Rough figures, taken from calculations and perturbed at random

{"formula": "α-quartz SiO2", "case": "substitutional Al on the Si site complexed with substitutional Mg on the Si site (AlSi–MgSi)", "xc": "approximate HSE06 hybrid DFT", "remark": "the host may rearrange around Al_Si–Mg_Si(+1); the host may rearrange around Al_Si–Mg_Si(0)", "trap level Et − Ev (0/+1) [eV]": 1.13}
{"formula": "hexagonal GeO2", "case": "substitutional F on the O site complexed with substitutional P on the Ge site (FO–PGe)", "xc": "approximate HSE06 hybrid DFT", "association energy ((F_O–P_Ge)⁺² from F_O⁺¹ + P_Ge⁺¹, energy cost of separating the pair) [eV]": -0.48}
{"formula": "m-HfO2", "case": "substitutional C on the O site complexed with substitutional Si on the Hf site (CO–SiHf)", "xc": "approximate HSE06 hybrid DFT", "association energy ((C_O–Si_Hf)⁻² from C_O⁻² + Si_Hf⁰, energy cost of separating the pair) [eV]": 1.32}
{"formula": "Si", "case": "Zn on a lattice site complexed with Zn on a lattice site (ZnSi–ZnSi)", "xc": "approximate HSE06 hybrid DFT", "trap level Et − Ev (0/+1) [eV]": -0.47}
{"formula": "hexagonal La2O3", "case": "substitutional Zr on the La site complexed with a native O interstitial (Zr_La–O_i)", "xc": "approximate HSE06 hybrid DFT", "remark": "the host may rearrange around Zr_La–O_i(-3)", "trap depth Ec − Et (−3/−1) [eV]": 0.41}
{"formula": "4H-SiC", "sg": "P63mc, no. 186", "case": "missing C atom complexed with a missing Si atom (VC–VSi)", "xc": "approximate HSE06 hybrid DFT", "trap level Et − Ev (0/+1) [eV]": 1.13}
{"formula": "m-ZrO2", "case": "substitutional Ta on the Zr site complexed with a missing O atom (TaZr–VO)", "xc": "approximate HSE06 hybrid DFT", "association energy ((Ta_Zr–v_O)⁺² from Ta_Zr⁺¹ + v_O⁺¹, energy cost of separating the pair) [eV]": -0.44}
{"formula": "AlN", "case": "substitutional Ga on the Al site complexed with substitutional Hf on the Al site (GaAl–HfAl)", "xc": "approximate HSE06 hybrid DFT", "association energy ((Ga_Al–Hf_Al)⁻¹ from Ga_Al⁰ + Hf_Al⁻¹, energy cost of separating the pair) [eV]": 0.37}